Calculated results with some random noise added

According to approximate HSE06, interstitial H paired with a single Zn atom replacing In at nearest-neighbour distance in bixbyite In2O3 (Ia-3) has a binding energy (positive if they attract) (Zn_In(-1) + H_i(+1) → Zn_In–H_i(0)) of 0.33 eV.

According to approximate HSE06, a complex of a Nb_Hf substitution and an O_i interstitial in monoclinic HfO2 (remark: the host may rearrange around Nb_Hf–O_i(-3)) has an energy lowering upon pairing, Nb_Hf(-1) + O_i(-2) → Nb_Hf–O_i(-3) of -0.76 eV.

At the approximate HSE06 level, C on Ga's site next to interstitial F in wurtzite GaN (P63mc) (remark: C_Ga–F_i can rearrange into a lower defect; F_i can rearrange into a lower defect) shows a neutral complex dissociation energy of 4.35 eV.

According to approximate HSE06, the Ta_W-V_W complex in bulk 2H-WSe2 has a binding energy (positive if they attract) (Ta_W(-1) + v_W(0) → Ta_W–v_W(-1)) of 0.52 eV.

At the approximate HSE06 level, substitutional La on the Zr site adjacent to substitutional Al on the Zr site in Hf0.5Zr0.5O2 in hafnia's polar orthorhombic form, with Hf and Zr in alternate (001) planes (remark: the host may rearrange around Al_Zr–La_Zr(0)) shows a binding energy, neutral complex from neutral partners of 1.68 eV.

According to approximate HSE06, F substituting for O paired with an O vacancy in rutile TiO2 (P42/mnm) (remark: sensitive to the host's soft mode) has a binding energy for all-neutral constituents of -0.3 eV.

At the approximate HSE06 level, the H interstitial immediately neighbouring a single H interstitial in zinc-blende SiGe (an ordered alloy) shows a binding energy for E_F pinned at the valence band's top of 0.8 eV.

According to approximate HSE06, interstitial H and substitutional Ca on the Ga site on neighbouring sites in beta-Ga2O3 (C2/m) has a binding energy (positive if they attract) (Ca_Ga(0) + H_i(+1) → Ca_Ga–H_i(+1)) of 0.39 eV.

According to approximate HSE06, Al on Zr's site next to interstitial F in monoclinic ZrO2 (remark: Al_Zr–F_i(0) can rearrange into a lower defect; Al_Zr–F_i can rearrange into a lower defect; the host may rearrange around F_i(0); F_i can rearrange into a lower defect) has a defect-pair binding energy for Al_Zr(0) + F_i(0) → Al_Zr–F_i(0) of 1.88 eV.

According to approximate HSE06, the nearest-neighbour configuration of a single Be atom replacing Ga and one Be atom in place of a host Ga atom in zinc-blende GaAs (F-43m) has a binding energy (positive if they attract) (Be_Ga(-1) + Be_Ga(-1) → Be_Ga–Be_Ga(-2)) of -0.14 eV.

According to approximate HSE06, substitutional tin on the silicon sublattice beside substitutional tin on the silicon sublattice in diamond cubic Si has a E_B (neutral) of -0.07 eV.

At the approximate HSE06 level, the Be_Si-P_C complex in 4H-SiC shows a defect-pair binding energy for Be_Si(0) + P_C(+1) → Be_Si–P_C(+1) of 1.17 eV.

According to approximate HSE06, a complex of a Mg atom occupying a C site and O replacing a C atom in C (Fd-3m) has a binding energy of the +2 complex of 4.22 eV.

According to approximate HSE06, substitutional Y on the Al sublattice beside Y in place of one Al atom in alpha-Al2O3 has a binding energy for all-neutral constituents of 0.22 eV.

At the approximate HSE06 level, yttrium substituting for calcium paired with yttrium at a calcium site in fluorite CaF2 (remark: the host may rearrange around Y_Ca–Y_Ca(0); the host may rearrange around Y_Ca(-1)) shows a binding energy of the 0 complex of 0.59 eV.

At the approximate HSE06 level, a complex of F on the O sublattice and the Al-on-Y substitution at nearest-neighbour separation in cubic Y2O3 shows a binding energy (positive if they attract) (Al_Y(+1) + F_O(+1) → Al_Y–F_O(+2)) of 0.33 eV.

At the approximate HSE06 level, Al at a site normally held by B as a nearest neighbour of N substituting for B in hexagonal BN shows a binding energy in the neutral charge state of 0.23 eV.

At the approximate HSE06 level, the C_S-V_Mo pair in molybdenite (MoS2) (P63/mmc) (remark: C_S–v_Mo can rearrange into a lower defect) shows a stabilization energy of the pair in C_S(0) + v_Mo(-1) → C_S–v_Mo(-1) of 1.78 eV.

According to approximate HSE06, the V_O defect next to F at a site normally held by O in wurtzite ZnO has a binding energy (positive if they attract) (Fermi level at mid-gap) of -0.64 eV.

At the approximate HSE06 level, a nearest-neighbor pair of fluorine at an oxygen site and an arsenic atom occupying a germanium site in rutile GeO2 (P42/mnm) shows a charge-conserving binding energy for As_Ge(+1) + F_O(+1) → As_Ge–F_O(+2) of -0.12 eV.

At the approximate HSE06 level, a complex of interstitial Li and B at a site normally held by Ge at nearest-neighbour separation in diamond-cubic Ge shows an equilibrium binding energy at the conduction band's bottom of 0.11 eV.

According to approximate HSE06, a nearest-neighbor pair of Li in place of one Mg atom and Ga in place of one Mg atom in MgO (Fm-3m) has a binding energy (positive if they attract) (Ga_Mg(+1) + Li_Mg(0) → Ga_Mg–Li_Mg(+1)) of 0.53 eV.

At the approximate HSE06 level, Ge on the Si site beside B substituting for Si in α-quartz SiO2 shows a complex binding energy, B_Si(0) + Ge_Si(0) → B_Si–Ge_Si(0) of 0.35 eV.

According to approximate HSE06, N at an O site next to Zn on the Ga site in InGaZnO4 (P2/m) (an ordered alloy) has a binding energy of the neutral pair of 0.59 eV.

At the approximate HSE06 level, C on As's site next to interstitial H in zinc-blende AlAs shows a charge-neutral pair binding energy of 2.89 eV.

At the approximate HSE06 level, Ta substituting for Sn beside F substituting for O in rutile SnO2 shows a binding energy when E_F lies at mid-gap of -0.18 eV.

At the approximate HSE06 level, a hydrogen atom at an interstitial site beside carbon on the silicon site in β-Si3N4 (P63/m) shows a binding energy of the pair in charge state -3 of 0.99 eV.

At the approximate HSE06 level, a nearest-neighbor pair of a scandium atom occupying an aluminum site and beryllium in place of one aluminum atom in wurtzite AlN (P63mc) shows a binding energy (positive if they attract) (Be_Al(0) + Sc_Al(0) + h⁺ → Be_Al–Sc_Al(+1)) of 0.02 eV.